Mn<sub>3</sub>Ge<sub>1.4</sub>Te<sub>6</sub>Si<sub>0.6</sub> shows an ML-estimated thermal conductivity of around 1.3 W/(m K).